These calculated values have been blurred a little, so none is exact

According to approximate DFT-r2SCAN, vanadium interstitial migration in zinc oxide ZnO (space group P6$_{3}$mc) (wurtzite, charge state +2, unpaired electrons: 3) (remark: In r2SCAN a form with the displaced host atom further from the guest, or the host further rearranged, lies up to 0.2 eV below the lowest compact form; At the lowest form or the saddle a carrier is only weakly bound, and spreads over much of the supercell) has a migration barrier (within the (0 0 1) plane) of 0.93 eV. According to approximate HSE06, the +1 state of interstitially diffusing Ti in ZnTe (zinc-blende, unpaired electrons: 3) has a migration barrier (in all three dimensions) of 1.72 eV. According to approximate r2SCAN, Fe_int, q = +2 in InGaAs2 (space group P-4m2) (ordered zinc-blende, unpaired electrons: 4) (remark: The search reached its limit of time before it had tried every likely hop, so a lower path is likelier than usual) has a migration barrier (within the (0 0 1) plane) of 0.73 eV. According to approximate HSE06, mobile interstitial La with charge +3 in rhombohedral LiTaO3 has a hopping barrier for long-range diffusion (within the (0 0 1) plane) of 5.09 eV. At the approximate HSE06 level, C_i, q = 0 in rock-salt MgO (unpaired electrons: 2) shows a diffusion barrier (in all three dimensions) of 4.02 eV. At the approximate r2SCAN level, the -4 state of Be(Ga) diffusing via V(Ga) in zinc-blende GaSb (remark: The guest and the vacancy have formal charges of one sign, so they may repel, and be kept together only by the definition) shows a migration energy (in all three dimensions) of 1.72 eV. According to approximate HSE06, Zn-site Ni with an adjacent Zn vacancy, q = -2 in ZnS (space group F-43m) (zinc-blende, unpaired electrons: 2) has an activation energy for migration (in all three dimensions) of 0.51 eV. According to approximate r2SCAN, Br in interstitial configuration carrying total charge +1 in ZnSe (zinc-blende) has a hopping barrier for long-range diffusion (in all three dimensions) of 0.72 eV. According to approximate HSE06, interstitial Zn carrying total charge 0 in Si (space group Fd-3m) (diamond-cubic) has an activation energy for migration (in all three dimensions) of 0.61 eV. At the approximate HSE06 level, Cu atom at an interstitial site in the +2 charge state in SnO2 (rutile, unpaired electrons: 1) shows a migration barrier (along [0 0 1]) of 0.07 eV. At the approximate r2SCAN level, migration of interstitial Zr in La2O3 (space group P-3m1) (hexagonal, charge +2, unpaired electrons: 2) shows a migration barrier (within the (0 0 1) plane) of 1.98 eV. At the approximate r2SCAN level, Au on interstitial sites [+1] in germanium shows a kinetic barrier to long-range diffusion (in all three dimensions) of 0.63 eV. According to approximate r2SCAN, interstitially diffusing P [+1] in zinc-blende AlAs has a migration energy (in all three dimensions) of 0.43 eV. According to approximate HSE06, Ta migration by the interstitial mechanism in Ga2O3 (space group C2/m) (β-phase, charge +3) (remark: In r2SCAN a form with the displaced host atom further from the guest, or the host further rearranged, lies up to 0.5 eV below the lowest compact form) has a migration enthalpy (along [0 0 1]) of 1.17 eV. According to approximate r2SCAN, interstitial O in ZrN (rock-salt) has a migration enthalpy (in all three dimensions) of 2.63 eV. At the approximate HSE06 level, Al_i in the +1 charge state in hafnon, HfSiO4 shows a migration energy (in all three dimensions) of 1.33 eV.